Surrogate-model predictions

According to ML-HSE06, a complex of Ge replacing a Zr atom and interstitial C in monoclinic ZrO2 in P21/c (remark: shallow levels aren't counted) has a location of ε(0/-2) above the valence band edge of 3.66 eV.
At the surrogate HSE06 level, the B_C-Bi_Si complex in 4H-SiC (remark: shallow levels aren't counted) shows a 0/-2 charge-state transition energy above the VBM of 3.07 eV.